Machine-learning estimates, not calculations

We ran ML-r2SCAN+rVV10 on the Pd3Te2(010) (Cmcm)/LiOH(001) (P4/nmm) interface (remark: this method failed a lab check: work of separation) and found that its work of separation is 0.3 J/m². We ran ML-r2SCAN+rVV10 on the Fe3O4(110) (Fd-3m)/BAs(110) (F-43m) interface (remark: this method failed a lab check: work of separation) and found that its work of separation is 1.4 J/m². We ran ML-r2SCAN+rVV10 on Im-3m Cs(110) on I4/mmm HfH2(101) and found that its work of separation is 0.5 J/m². We ran ML-r2SCAN+rVV10 on the Sc2O2S(0001) (P63/mmc)/ZrO2(101) (P42/nmc) interface and found that its work of separation is 2.7 J/m². When the PtSn(10-10) (P63/mmc)/4H SiC(11-20) interface is calculated with ML-r2SCAN+rVV10 (remark: this method failed a lab check: work of separation), the work of separation is 1.8 J/m². When the V3B2(100) (P4/mbm)/CaAg(111) (Cmcm) interface is calculated with ML-r2SCAN+rVV10, the work of separation is 2.8 J/m². When the AlGaN2(110) (Pmc21) [wurtzite (10-10)]/CdTe(100) (F-43m) interface is calculated with ML-r2SCAN+rVV10, the work of separation is 0.7 J/m². We ran ML-r2SCAN+rVV10 on the TaSi2(10-11) (P6422)/MgF2(100) (P42/mnm) interface (remark: this method failed a lab check: work of separation) and found that its work of separation is 0.5 J/m².